This document contains no calculations or measurements, only machine-learned estimates of what each named method would give. Some random noise has been added.

For Au(111) deposited over oxygen at 0.46 monolayer coverage on W2C(111) (remark: this method has passed no lab check, and failed one on pairs that react), the ML-predicted r²SCAN+rVV10 work of separation after relaxation is 0.9 J m⁻².
ML-predicted r²SCAN+rVV10 puts the relaxed work of separation (impurity left on the energetically preferred surface) for Y(0001) bonded to MgO(001) with oxygen at a coverage of 1.31 ML in between (remark: this method failed a lab check: a work of adhesion's change between two substrates) at 0.78 J m⁻².
Q: What is the ML-predicted r²SCAN+rVV10 work of separation (relaxed, with the impurity staying on whichever surface gives the lower energy) for W(110) on Ta-terminated tungsten carbide-structured TaN(0001) with 6.2 atoms/nm² of fluorine where the two meet (remark: this method has passed no lab check, and failed one on pairs that react)? A: 2.5 J m⁻².
Result for a layer of Re(0001) on a substrate of MoSi2(001) with 7.0e14 atoms/cm² of sulfur sandwiched between them (remark: this method has passed no lab check, and failed one on pairs that react), ML-predicted r²SCAN+rVV10 level, work of adhesion (energy per area to part the interface into relaxed surfaces, leaving the impurity where the energy is lower): about 1.1 J m⁻².
This section concerns Au(001) on W2B(101) with 4.3 atoms/nm² of silicon between them (remark: not checked against measurements), whose relaxed work of adhesion in ML-predicted DFT (r2SCAN) is 1.81 J m⁻².
The work of separation (relaxed, with the impurity staying on whichever surface gives the lower energy) obtained with ML-predicted r²SCAN+rVV10 for TiN(001) on Ta3N5(110) with sulfur at an areal density of 8.9 nm^-2 trapped beneath the film (remark: this method failed its lab check) is 0.7 J m⁻².
The ML-predicted DFT (r2SCAN) relaxed interfacial work of separation for an overlayer of Fe(110) on BaO-terminated BaTiO3(001) with 0.33 ML of chlorine at the buried interface (remark: not checked against measurements) is 0.20 J m⁻².
ML-predicted DFT (r2SCAN) relaxed film-substrate work of separation for the Bi(0001)/ZnO(10-10) junction incorporating 12.7 atoms of silicon per square nanometre (remark: not checked against measurements): 0.38 J m⁻².
